Estimated by a model fitted to DFT

Cl on C's site next to Ni on Si's site in 4H-SiC [P63mc] was studied in estimated HSE06, where its energy gain upon Cl_C(+2) + Ni_Si(-2) → Cl_C–Ni_Si(0) equals 3.36 eV.
The Li_i-N_i pair in baddeleyite-type HfO2 was studied in ML-HSE06 (remark: shallow levels aren't counted), where its +2/0 thermodynamic level below the CBM equals 3.45 eV.
Within estimated r2SCAN, mobile interstitial Mn carrying total charge +3 in HfZrO4 (ordered ferroelectric) is found to have a migration energy of 2.22 eV.
Within ML-HSE06, a complex of a single Cr interstitial and the Ni-on-Ga substitution at nearest-neighbour separation in wurtzite GaN is found to have a binding energy (positive if they attract) (Ni_Ga(-1) + Cr_i(+2) → Ni_Ga–Cr_i(+1)) of 1.68 eV.
Within estimated HSE06, hafnium on the indium site beside substitutional barium on the zinc sublattice in crystalline InGaZnO4, with Ga and Zn ordered in rows is found to have a binding energy (positive if they attract) (Ba_Zn(0) + Hf_In(+1) → Ba_Zn–Hf_In(+1)) of 0.19 eV.
Within estimated HSE06, Na at an interstitial site paired with a single C interstitial at nearest-neighbour distance in c-Si (remark: shallow levels aren't counted) is found to have a ε(0/-1) above the valence band maximum of 1.09 eV.
La substituting Ga and migrating via a Ga vacancy [-3] in zinc-blende GaP was studied in ML-predicted r2SCAN, where its activation energy for migration equals 2.5 eV.
N on O's site next to Se on O's site in beta-Ga2O3 was studied in surrogate HSE06 (remark: shallow levels aren't counted), where its transition level above valence band (+4/+3) equals 0.55 eV.
Within ML-predicted HSE06, substitutional Ta on the Zr site and the N interstitial side by side in monoclinic ZrO2 is found to have a pair binding energy (Ta_Zr(+1) + N_i(-2) → Ta_Zr–N_i(-1)) of 0.68 eV.
The nearest-neighbour configuration of a single Be atom replacing Al and C substituting for Al in sapphire (Al2O3) was studied in ML-predicted HSE06, where its fixed-charge binding energy (q = -5) equals -0.29 eV.
Within ML-predicted HSE06, the La_Zn-Te_O complex in wurtzite ZnO is found to have a defect-pair binding energy for La_Zn(+1) + Te_O(+2) → La_Zn–Te_O(+3) of -0.45 eV.
Within ML-predicted r2SCAN, the +2 state of Pt atom at an interstitial site in rutile GeO2 is found to have an energy barrier for diffusion (excluding formation) of 1.22 eV.
A complex of interstitial Cr and interstitial Cu in zinc-blende InP [F-43m] was studied in estimated HSE06 (remark: shallow levels aren't counted), where its location of ε(+2/+1) above the valence band edge equals 0.69 eV.
Germanium replacing a lanthanum atom paired with an indium atom occupying a lanthanum site in hexagonal La2O3 [P-3m1] was studied in ML-HSE06 (remark: shallow levels aren't counted), where its location of ε(-1/-3) above the valence band edge equals 4.47 eV.
Within ML-predicted HSE06, a nearest-neighbor pair of interstitial Li and a Sr atom occupying a Si site in quartz (SiO2) [P3221] is found to have a fixed-charge binding energy (q = -1) of 2.87 eV.
Within estimated HSE06, the 1NN complex of the Al-on-B substitution with Sb occupying one B site in h-BN [P63/mmc] (remark: shallow levels aren't counted) is found to have a ε(0/-1) above the valence band maximum of 4.69 eV.
W on Mo's site next to interstitial Na in molybdenite (MoS2) [P63/mmc] was studied in ML-HSE06, where its reaction energy gain for W_Mo(0) + Na_i(+1) → W_Mo–Na_i(+1) equals -0.1 eV.
Within ML-predicted HSE06, substitutional Zn on the Mg sublattice beside La on the Mg site in periclase (MgO) is found to have a binding energy of the 0 complex of 0.69 eV.
Within surrogate HSE06, a phosphorus atom occupying a scandium site next to phosphorus at a scandium site in bixbyite Sc2O3 (remark: shallow levels aren't counted) is found to have a thermodynamic charge transition level (+4/+2) from the valence band of 3.16 eV.
Within ML-estimated HSE06, the O_C-Cr_i complex in C [Fd-3m] is found to have a complex binding energy, O_C(+1) + Cr_i(+1) → O_C–Cr_i(+2) of 2.37 eV.
Within ML-estimated HSE06, the C_Si-V_Zr complex in zircon, ZrSiO4 (remark: shallow levels aren't counted) is found to have a transition level above valence band (0/-1) of 1.57 eV.